Approximate values: calculated results with some random noise added.

The E<sub>bind</sub> (isolated defects minus complex) for neutral pair from neutral constituents for N on O's site next to Zn on Sn's site in rutile SnO2 (P42/mnm), according to approximate DFT-HSE06, is about 2.57 eV.
Going by approximate r2SCAN+rVV10 with HSE06 band edges, the electron injection barrier for monolayer BiOBr on Cu(111) (remark: this method failed a lab check: a barrier's change between two contacts, against spectra) should be about -0.1 eV.
We consider a substitutional Mg impurity at the Sc site neighboring a substitutional Al impurity at the Sc site in cubic scandium sesquioxide (Ia-3, cubic), for which the approximate DFT-HSE06 E<sub>bind</sub> (isolated defects minus complex) for neutral pair from neutral constituents is -0.12 eV.
What does approximate DFT-r2SCAN give for the peak energy of the highest guest-atom jump of diffusion of O-site F via O vacancies in scandium sesquioxide (Sc<sub>2</sub>O<sub>3</sub>) (Ia-3, cubic, bixbyite, +1 charge state) (remark: At the highest saddle the closed shell isn't the lowest electronic state)? about 2.04 eV.
Note that the approximate r2SCAN+rVV10 with HSE06 band edges valence band discontinuity ΔE<sub>v</sub> (positive if higher in Sb<sub>2</sub>S<sub>3</sub>) for an orthorhombic Sb<sub>2</sub>S<sub>3</sub>(100)/orthorhombic Ca<sub>3</sub>Ti<sub>2</sub>O<sub>7</sub>(100) junction is about 1.06 eV.
Modelling P41212 TeO2(110) on Fm-3m CaF2(111) with approximate r2SCAN+rVV10 with HSE06 band edges, one finds that the valence band discontinuity ΔE<sub>v</sub> (positive if higher in TeO<sub>2</sub>) is 2.36 eV.
For the impurity energy at the interface relative to the Si interior for In in place of Ge or Si at the interface of Ge on Si(111) (1.95×10¹⁴ per cm²), the approximate DFT-r2SCAN value is -0.36 eV.
Approximate DFT-r2SCAN puts the upper bound on the 3D migration barrier for diffusion of Ti-site In via Ti vacancies in titanium disilicide (TiSi<sub>2</sub>) (Fddd, orthorhombic, C54) at about 3.8 eV.
The approximate HSE06 + SOC prediction for the ΔΦ<sub>Bn</sub> of P for Ge in the film (site 6, with 7 Ti, 1 Ge and 1 Si as neighbours) at a contact of amorphous Ti0.50(Si,Ge)0.50 on Si0.5Ge0.5, sample 4 is about 0.1 eV.
If approximate DFT-r2SCAN is used for C in place of As at the interface of Al0.25Ga0.75As on GaAs(001) (1.56×10¹⁴ per cm²), the resulting dopant energy in bulk Al<sub>0.25</sub>Ga<sub>0.75</sub>As relative to bulk GaAs is -0.17 eV.
The approximate DFT-r2SCAN metastable (−/0) level relative to the valence band maximum for a missing Si atom neighboring a substitutional F impurity at the O site in hafnon (hafnium(IV) silicate) (remark: the host may rearrange around F_O–v_Si(0); F_O–v_Si can rearrange into a lower defect) is 1.80 eV.
The approximate DFT-HSE06 result for the E<sub>bind</sub> (isolated defects minus complex) for neutral pair from neutral constituents of interstitial Cu neighboring a substitutional In impurity at the Hf site in monoclinic hafnium(IV) oxide (P2<sub>1</sub>/c, monoclinic) is 4.82 eV.
In approximate r2SCAN+rVV10 with HSE06 band edges, the valence band discontinuity ΔE<sub>v</sub> (positive if higher in MoTe<sub>2</sub>) associated with a TeO<sub>2</sub>/MoTe<sub>2</sub> van der Waals heterostructure (remark: this method failed a lab check: barrier for holes) is 1.6 eV.
